crystal	symmetry	system	theory	remark	result
Rh5Ge	P-3m1	(0001) facet	ML-DFT (r2SCAN)	-	vacuum work function 4.9 eV
Al2Ag2Ta2C	P-3m1	(10-11) facet	ML-DFT (r2SCAN)	-	specific surface energy 1.6 J/m2
melt-quenched amorphous Zr0.64Hf0.31La0.05O1.975	-	-	ML-r²SCAN with HSE06's shift	a learned potential made the glass; this method failed a lab check	estimated E_g (Tauc) 5.2 eV
1T-PdTe2(0001)/zinc-blende AlSb(110)	-	-	ML-r²SCAN+rVV10 with HSE06 band edges	this method failed a lab check	electron Schottky barrier 1.0 eV
HfAg3NaSe4	P-43m	-	ML-DFT (r2SCAN)	-	electronic dielectric permittivity ε_el (r2SCAN meta-GGA) 4.8
Ru4Co8Fe9Al3	P42/nnm	-	ML-DFT (r2SCAN)	-	shear modulus μ 105 GPa
melt-quenched amorphous Se22Si18Te60	-	-	ML-r²SCAN+D3	a learned potential made the glass	estimated band gap (tail states excluded) 1.2 eV
GaCd2LiO4	Pc	-	ML-DFT (r2SCAN)	-	estimated electronic band gap 1.6 eV
SnSe monolayer/Ag(100) interface	-	-	ML-r²SCAN+rVV10	-	unrelaxed work of adhesion 0.9 J/m2
Pnma Sr3GeO(100) on I-42m Cu2HgGeS4(103)	-	-	ML-r²SCAN+rVV10	this method failed a lab check	interfacial work of separation 1.9 J/m2
SrCuCoF6	C2	-	ML-r²SCAN+U	-	estimated electronic band gap 1.5 eV
AlSc gate on amorphous SiO2	-	-	ML-DFT (r2SCAN)	a learned potential made the glass; this method failed a lab check	effective workfunction Φ_eff 3.5 eV
IrLuSr2O6	P21/c	-	ML-DFT (r2SCAN)	-	B_0 161 GPa
Pt3Y	Pm-3m	neutral Y monovacancy (VY), Y-rich	ML-DFT (r2SCAN)	-	formation energy 5.9 eV
PtCoY2O6	P21/c	-	ML-r²SCAN+U	without LO-TO splitting	highest optical phonon frequency at Γ 633 cm-1
orthorhombic SrSn(010)/tetragonal K2UO4(001)	-	-	ML-r²SCAN+rVV10 with HSE06 band edges	this method failed a lab check	electron Schottky barrier 0.6 eV